Rough figures, taken from calculations and perturbed at random.

Note that the approximate HSE06 energy relative to the main interface site (in place of Si, in the interior of Si) for S incorporated on Ge or Si sites at the boundary between the Ge layer and the underlying Si(110) (1.59×10¹⁴ per cm²) is 0.39 eV.
The approximate HSE06 binding energy (positive if they attract) (between neutral defects) for B on Si's site next to P on C's site in 4H-SiC (P63mc) (remark: B_Si–P_C(0) can rearrange into a lower defect) is about 4.75 eV.
If you need the binding energy (positive if they attract) (Ga_Zr(-1) + Ta_Zr(+1) → Ga_Zr–Ta_Zr(0)) for the Ga–Ta complex (Ga_Zr–Ta_Zr) in monoclinic zirconium oxide (P2₁/c, #14), approximate PBE0 gives -0.30 eV.
The entry for Pna21 MgGeN2(010) on Cm ScAl3N4(010) [wurtzite (11-20)] records the approximate r²SCAN+rVV10 with HSE06 band edges conduction offset (film less substrate) as -0.64 eV.
